P-6m2 WC(10-10) on Fddd Ag2SO4(011) | ML-r2SCAN+rVV10 with HSE06 band edges (remark: this method failed a lab check) | Schottky barrier height for electrons 1.57 eV
InBSe3 in R-3c, #167 | ML-DFT-r2SCAN | static dielectric constant ε0 15.4
Pt7Ir2Mo2Mg7 in R-3m, #166 | ML-DFT-r2SCAN | resistivity ρ at 300 K 22.7 μΩ·cm
amorphous Co58Hf42 oxynitride with 42% N | ML-r2SCAN+rVV10 (remark: a learned potential made the glass) | mass density 8.02 g/cc
V dissolved in Ni at 800 K | ML-DFT-r2SCAN | intergranular segregation free energy -0.18 eV
CuGaS2 (110) [I-42d] with a MgI2 (0001) [P-3m1] overlayer | ML-r2SCAN+rVV10 (remark: this method failed a lab check) | work of separation 0.19 J m⁻²
GaAsO4 (01-12) [P3121] with a SiO2 (100) [P41212] overlayer | ML-r2SCAN+rVV10 (remark: this method failed a lab check) | work of separation 2.64 J m⁻²
CuBSe2 in Pna21, Pm on Cu's site | ML-DD-RSH-CAM (remark: further charges may be stable; 4f levels left out) | ε(0/+1) − Ev 1.72 eV
Al4Sn2SeS in P21 | ML-DFT-r2SCAN | formation energy from the elements -0.37 eV per atom
W2NiO6 in P63mc, #186 | ML-DFT-r2SCAN | electronic dielectric permittivity εel (r2SCAN meta-GGA) 7.92
AlGa4Sb5 in R3m, #160, point defect Si_Ga | ML-r2SCAN+rVV10 with HSE06 band edges (remark: further charges may be stable) | ε(0/+1) − Ev 0.96 eV
Ga2Ca5As6 in Pbam, #55, point defect Ge_As | ML-DFT-HSE06 (remark: further charges may be stable) | ε(0/+1) − Ev 0.01 eV